Estimates, from a fitted model

# ML-estimated band gap E_g [eV]
RbCo₀.₀₄Mg₁.₉₆BCl₂O₃ | 6.50
NaSc₃SiS₇ | 2.38
Pr₃V₃WO₁₅ | 2.92
ZnSc2S3.7Se0.3 | 2.02
Sr₂Si₀.₉₉Sb₀.₀₁S₄ | 3.72
P-1 Ba4PtZr3O12 | 2.81
P₀.₆Sb₀.₄ | 0.59
Fm-3m (NH₄)₂RuCl₆ | 2.21